Surrogate-model predictions

CuPd(110) deposited on MgTiO3(10−14) was studied in ML-r2SCAN+rVV10 (remark: this method failed a lab check: a work of adhesion's change between two substrates), where its ideal work of separation equals 1.1 J/m2.
Within ML-r2SCAN+rVV10, orthorhombic Mo2C(111) covered by tetragonal ZrSiS(001) is found to have an ideal work of separation of 2.14 J/m2.
Within ML-r2SCAN+rVV10, hexagonal CdSe(10-10) covered by pyrochlore Bi2Ir2O7(111) (remark: this method failed a lab check: work of separation) is found to have an ideal work of separation of 0.79 J/m2.
Within ML-r2SCAN+rVV10, orthorhombic ThSe2(001) covered by γ-AgI(111)B is found to have an ideal work of separation of 0.61 J/m2.
I4/mmm K2MgH4(001) on Pnma SrHfO3(001) was studied in ML-r2SCAN+rVV10, where its ideal work of separation equals 0.46 J/m2.
cubic Fe3O4(110) covered by hexagonal Ti3Se4(10-10) was studied in ML-r2SCAN+rVV10, where its ideal work of separation equals 2.01 J/m2.
cubic NaF(100) covered by cubic TiW(100) [bcc (100)] was studied in ML-r2SCAN+rVV10 (remark: this method failed a lab check: work of separation), where its ideal work of separation equals 1.28 J/m2.
Cmcm ScSi(001) on P4/mmm MnIr(101) was studied in ML-r2SCAN+rVV10, where its ideal work of separation equals 3.32 J/m2.
Within ML-r2SCAN+rVV10, orthorhombic antiperovskite Sr3SiO(010) covered by cubic RbCl(100) is found to have an ideal work of separation of 0.43 J/m2.
Within ML-r2SCAN+rVV10, trigonal Si3N4(10-10) covered by B2 TbMg(100) (remark: this method failed a lab check: work of separation) is found to have an ideal work of separation of 3.42 J/m2.
P-3m1 PdTe2(0001) on P63/mmc Sc2O2S(0001) was studied in ML-r2SCAN+rVV10 (remark: this method failed a lab check: work of separation), where its ideal work of separation equals 0.29 J/m2.
Within ML-r2SCAN+rVV10, γ-AgI(110) covered by hexagonal TiSe(10-10) (remark: this method failed a lab check: work of separation) is found to have an ideal work of separation of 0.58 J/m2.